ML estimates for possibly hypothetical materials (not calculations)

Compound	Symmetry	Case	Functional	Work function [eV]
Sc6Zn5Ag	Immm	(001) surface	ML-r2SCAN	3.70